* NiSbAs2O6(11-1) [P2_1], from the bulk band edges: ML-HSE06 ionization potential (IP) 6.47 eV
* Zn5Re2N8 [I-4m2], (112) surface, from the bulk band edges: ML-HSE06 ionization potential (IP) 5.99 eV
* double perovskite Ca2CoWO6(010), from the bulk band edges: ML-r²SCAN+U ionization potential (IP) 6.33 eV
* RbTlO(001) [Pnma], from the bulk band edges: ML-r2SCAN ionization potential (IP) 3.14 eV
* Ba2EuRuO6(001) [C2/m], from the bulk band edges: ML-HSE06 ionization potential (IP) 3.62 eV
* BiTa3O9(010) [C222_1], from the bulk band edges: ML-r2SCAN ionization potential (IP) 7.44 eV
* Ni2PdO4 [Cmmm], (041) surface, from the bulk band edges: ML-r²SCAN+U ionization potential (IP) 6.21 eV
* SmZnPO(102) [P4/nmm], from the bulk band edges: ML-HSE06 (remark: 4f levels left out) ionization potential (IP) 4.43 eV
* Lu15YO16Se8 [Cm], (11-1) surface, from the bulk band edges: ML-r2SCAN ionization potential (IP) 5.17 eV
* ScGe2Te5SeO(2-15) [P-1], from the bulk band edges: ML-HSE06 ionization potential (IP) 5.42 eV
* Ag5Zn2F12(13-1) [C2/m], from the bulk band edges: ML-r2SCAN ionization potential (IP) 7.13 eV
* SrTiSnBr8(001) [C2/m], from the bulk band edges: ML-r2SCAN ionization potential (IP) 6.48 eV